ML estimates for real and hypothetical materials

Cu2AuZn3 (Cmmm) by ML-r2SCAN meta-GGA -> formation enthalpy -0.13 eV atom⁻¹
Au6Ga7Si3P12 (Amm2) by ML-r2SCAN+rVV10 -> formation enthalpy -0.25 eV atom⁻¹
Ba4Sn2O (P21/m) by ML-r2SCAN meta-GGA -> formation enthalpy -1.29 eV atom⁻¹
Y4SiSb (P4/mmm) by ML-r2SCAN meta-GGA -> formation enthalpy -0.76 eV atom⁻¹